Surrogate-model predictions for materials that may not exist.

1. Y$_{5}$CuAg$_{4}$ in P4/mmm: ML-r2SCAN meta-GGA formation energy per atom -0.29 eV per atom
2. Ag$_{2}$AlZn$_{2}$S$_{6}$ in C2/c: ML-r2SCAN+rVV10 (remark: without LO-TO splitting) highest Γ-point phonon frequency 412 cm⁻¹
3. ScSiGe$_{2}$ in P$\bar{3}$: ML-r2SCAN meta-GGA bulk modulus 82 GPa
4. amorphous Zr79Ti13Sr8 oxide: ML-r2SCAN with HSE06's shift (remark: a learned potential made the glass; this method failed a lab check) predicted Tauc gap 4.57 eV
5. a-Ga$_{19}$As$_{13}$Se$_{68}$ (at.%): ML-HSE06 hybrid DFT (remark: a learned potential made the glass) predicted bandgap energy with band tails omitted 1.90 eV
6. Pt$_{3}$Au$_{2}$Hg$_{2}$Zn$_{4}$ in Cmmm, (010) slab: ML-RPBE E$_{ads}$(O) from RPBE 2.62 eV
7. Sr2EuSi3Pd6 in Pmmm: ML-r2SCAN meta-GGA shear modulus 37.1 GPa
8. Pt$_{2}$Zn$_{12}$W$_{5}$ in R$\bar{3}$m, (10$\bar{1}$1) slab: ML-RPBE DFT-RPBE CO adsorption energy -1.59 eV
9. Rb$_{3}$DyAs$_{2}$ in P$\bar{3}$m1, native arsenic interstitial (As$_{\mathrm{i}}$): ML-r2SCAN with HSE06 band edges (remark: further charges may be stable; 4f levels left out) charge-state transition level (0/-1) referenced to the VBM 0.64 eV
10. BaYAgTe$_{3}$ in P2$_{1}$/m: ML-r2SCAN+rVV10 average electron effective mass 0.42 m_e
11. bilayer TeO2: ML-r2SCAN+rVV10 (remark: this method failed a lab check) ideal work of separation 0.448 J/m2
12. WCr3 in Fm-3m, Cr and W on each other's sites, charge: 0: ML-r2SCAN meta-GGA ΔE for site exchange of a nearby atom pair 0.32 eV